Approximate values: calculated results with some random noise added.

Note that the approximate DFT (r2SCAN) E_f^vac for Ti migration by the vacancy mechanism in Au (Fm-3m, fcc, on Au's site, paired with a vacancy of Au) is 0.25 eV.
Within the approximate dielectric-dependent hybrid with spin–orbit coupling approximation, the VBO (K0.5Ag0.5NbO3 − K0.5Ag0.5Ta0.5Nb0.5O3) for the KxAg1−xNbO3 (x = 0.5)–K0.5Ag0.5Ta0.5Nb0.5O3 heterointerface, pseudomorphic on SrTiO3(001) takes the value about 0.26 eV.
Question: For Ge on Al's site next to a vacancy of N in wurtzite AlN (P63mc) (remark: Ge_Al–v_N(+4) may not be converged; at or just beyond a band edge in HSE06), what is the E(+4/+3) - E_VBM in approximate PBE0? Answer: about 0.44 eV.
Note on Na in an interfacial interstitial site of the Ge-on-Si(001) heterostructure (0.84×10¹⁴ per cm²): interface segregation energy E_seg with respect to bulk Ge with approximate DFT (r2SCAN) is about -0.1 eV.
Approximate DFT (r2SCAN) puts the interface segregation energy E_seg with respect to bulk Ge for a substitutional Zn impurity (Ge or Si site) at the Ge-on-Si(001) interface (0.84×10¹⁴ per cm²) at 0.1 eV.
The dopant segregation energy referenced to the bulk for silicon contacted by amorphous Ti0.33Si0.67 (sample 2) with P in place of Si at site 1 of plane 3 (4 neighboring Si atoms), according to approximate r²SCAN (VASP, relaxed), is about -0.87 eV.
For Sb migration by the vacancy mechanism in SiC (F-43m, 3C, on Si's site, paired with a vacancy of Si, charge +1, unpaired electrons: 2), the approximate DFT (r2SCAN) energy of the highest saddle point for an impurity jump is about 5.12 eV.
Note on the VSe2–single-layer BiOBr interface: unrelaxed work of separation W_sep with approximate r²SCAN+rVV10 is about 0.73 J/m2.
With approximate HSE06 with spin–orbit coupling, the electron barrier height shift for silicon contacted by amorphous Pt0.50Si0.50 (sample 1) with Sn in place of Si at site 1 of plane 1 (4 neighboring Si atoms) is 0.0 eV.
Modelling the Vac(Mo)–Vac(Mo) center in 2H-MoS2 (P63/mmc) (remark: v_Mo–v_Mo(-3) may not be converged; v_Mo–v_Mo can rearrange into a lower defect) with approximate hybrid DFT (HSE06), one finds that the Eb (Vac(Mo)⁻² + Vac(Mo)⁻¹ -> (Vac(Mo)–Vac(Mo))⁻³, energy cost of separating the pair) is 2.08 eV.
Note that the approximate DFT (r2SCAN) solute segregation energy at the strongest trapping site for the Co(B) alloy at 700 K is about -2.3 eV.
The Eb (neutral pair from neutral constituents, energy cost of separating the pair) that approximate hybrid DFT (HSE06) assigns to Cd on Ga's site next to Ge on Ga's site in wurtzite GaN (P63mc) is 3.29 eV.
At the approximate HSE06 with spin–orbit coupling level, the CBO (AlAs0.9375P0.0625 − Al0.375Ga0.625As) for the AlxGa1−xAs (x = 0.375)–AlAs1−xPx (x = 0.0625) heterointerface, pseudomorphic on AlAs0.75P0.25(110) is -0.33 eV.
What does approximate DFT (r2SCAN) give for the free energy of solute segregation to grain boundaries of Ta in Ag at 500 K? -0.28 eV.
